ML estimates for real and hypothetical materials (not simulated directly):

| compound | space group | case | functional | remark | result |
|---|---|---|---|---|---|
| W2MoSe6 | P63/mcm | Br on Se's site, in the growth that favours it most | ML-r²SCAN+rVV10 with HSE06 band edges | further charges may be stable | ΔHf (EF = E_VBM + Eg/2) 1.3 eV |
| amorphous SiO2/HfO2 stack with an oxide layer whose cations are 75% praseodymium and 25% scandium | - | - | ML-r2SCAN | a learned potential made the glass; this method failed a lab check; the HfO2 is largely crystalline | threshold-voltage change (ΔVTH) -0.52 V |
| MgPtTeO6 | P-31c | - | ML-HSE06 | - | clamped-ion dielectric permittivity ε(∞) 4.3 |
| VPtTaTe6 | P4_2nm | - | ML-r²SCAN+U | - | B0 34 GPa |
| Pt2HfGa | Pnma | - | ML-PBEsol | - | estimated energy band gap 0.0 eV |
| monoclinic TaS3 (10-1) deposited on rhombohedral Bi2Se3 (0001) | - | - | ML-r²SCAN+rVV10 with HSE06 band edges | this method failed a lab check | n-type barrier height -0.5 eV |
| MgSeO3·2H2O | P2_1/c | - | ML-r2SCAN | - | me* 2.5 m₀ |
| BaMn3Ge | Fm-3m | - | ML-r2SCAN | - | estimated energy band gap 0.0 eV |